# Neural-network predictions

[ML-r²SCAN] WCrGa (P3m1, no. 156): plasma frequency along the direction where it is lowest = 1.32 eV
[ML-r²SCAN] LiSnO(PO4) (Pnma, no. 62): infrared intensity IIR of the strongest IR-active phonon = 1050 km/mol
[ML-r²SCAN] Y4RhPd2 (R-3m, no. 166): DOS at the Fermi level = 0.508 per eV per atom
[ML-r²SCAN] BaAg4Sn8 (I4/mmm, no. 139): VLT (10 nm film) = 18.2 %
[ML-HSE06] FeVOF4 (Fdd2, no. 43): refraction index = 1.73
[ML-r²SCAN] KSrBiCl6 (P-31c, no. 163): r2SCAN-calculated gap in the absence of spin-orbit effects = 4.65 eV
[ML-r²SCAN] Tl3NiMn3S8 (R-3m, no. 166): DOS at EF = 0.332 per eV per atom
[ML-r²SCAN] Be3In2O4 (P2/m, no. 10): cohesive energy Ec including the spin-orbit interaction = 5.29 eV per atom